Calculated results with some random noise added

When a tantalum-on-hafnium substitution paired with a gallium-on-hafnium substitution (TaHf–GaHf) in ordered Hf0.5Zr0.5O2 (Pc, No. 7) (ordered alloy) is calculated with approximate HSE, the binding energy E_b (positive if bound) for (Ga_{Hf}–Ta_{Hf})^{-1} from Ga_{Hf}^{-1} + Ta_{Hf}^{0} is 0.13 eV.
We ran approximate r²SCAN on migration of the antimony interstitial in β-Si3N4 (singly positive) and found that its migration barrier along [0 0 1] is 0.33 eV.